formula	symmetry	system	method	remark	result
Al31.7Ba6.6Si5.7O37N19 glass	-	-	ML-r2SCAN with HSE06's shift	a learned potential made the glass; this method failed a lab check	estimated Tauc gap energy ET 4.49 eV
Ni(001) on ZnO(11−20) (wurtzite structure)	-	-	ML-r2SCAN+rVV10 with HSE06 band edges	-	n-SBH 0.16 eV
Co-terminated CoSi(111)/Ag(111) interface	-	-	ML-r2SCAN+rVV10	this method failed a lab check	work of separation 2.28 J/m²
SrAcCuSe3	Pnma	(101) surface	ML-r2SCAN+rVV10	-	ionization potential (IP) 4.93 eV
amorphous SiO2/HfO2 with a mixed-oxide dipole layer (75% Al, 25% Mg)	-	-	ML-r2SCAN	a learned potential made the glass; this method failed a lab check; the HfO2 is largely crystalline	Vt shift 0.013 V
ZnAs4O11	P-1	-	ML-r2SCAN	without LO-TO splitting	ω_max(Γ) 919 1/cm
Sr2Pd6GaSi	P1	-	ML-r2SCAN	-	E_f -0.70 eV atom⁻¹
Rb2ZrAs2	Ibam	-	ML-r2SCAN	-	ion-clamped dielectric constant 6.10
CsRbHgCl4	P2_1/m	-	ML-r2SCAN+rVV10	-	average electron effective mass 0.63 m_e
Al(001) on GeO2(0001) (quartz structure)	-	-	ML-r2SCAN+rVV10	this method failed a lab check	work of separation 0.48 J/m²
K10Rb6Li4Ga4Hg5Bi6	R-3m	-	ML-HSE06	-	estimated band gap 0.99 eV
ZrIr2 in contact with Ge(001)	-	-	ML-r2SCAN with HSE06 band edges	this method failed a lab check	n-SBH 0.43 eV
Sr5Hf3SnO13	Pmm2	-	ML-GW (G0W0@HSE06)	-	estimated band gap 6.52 eV
Li3Cr9InCo4O32	Cm	-	ML-r2SCAN+U	-	average electron effective mass 10.4 m_e
Ni5GeSe2	I4/mmm	-	ML-HSE06	-	estimated band gap 0.00 eV
P4/nmm Bi2OS2(001) on I4/mmm Ba4Sb2O(001), fit 2	-	-	ML-r2SCAN+rVV10 with HSE06 band edges	-	VBO (film − the substrate) -1.21 eV